According to ML-DFT-r2SCAN, the (001) facet of orthorhombic PrSi (Pnma) has a work function of 2.80 eV.

According to ML-DFT-HSE06, a nitrogen substitutional on sulfur in cubic ordered Mg<sub>0.25</sub>Cd<sub>0.75</sub>S (P-43m) (remark: further charges may be stable) has a transition level above valence band (+1/0) of 0.52 eV.

According to ML-DFT-r2SCAN, tetragonal CaCoIrSi<sub>2</sub> (I-4m2) has a bulk modulus of 132 GPa.

At the ML-DFT-r2SCAN level, a neutral iridium-site vacancy in monoclinic BaIrO<sub>3</sub> (C2/c) (Ir-rich) shows a formation energy of 0.15 eV.

At the ML-r2SCAN+U+rVV10 level, monoclinic Ni<sub>9</sub>MnO<sub>10</sub> (C2/m) (at 300 K) shows an isotopically pure lattice thermal conductivity of 21.6 W/(m K).

At the ML-DFT-r2SCAN level, the (102) facet of tetragonal MgCd<sub>2</sub>ZnSe<sub>4</sub> (I-42m) shows an ionization energy of 6.11 eV.

According to ML-r2SCAN+rVV10 with HSE06 band edges, trigonal PtSe<sub>2</sub>(0001)/GeP<sub>2</sub>Se<sub>4</sub>(0001) [R-3m] (remark: this method failed a lab check) has an electron barrier of 0.42 eV.

According to ML-DFT-r2SCAN, rhombohedral NdAgS<sub>2</sub> (R-3m) has an electronic permittivity by r2SCAN of 6.40.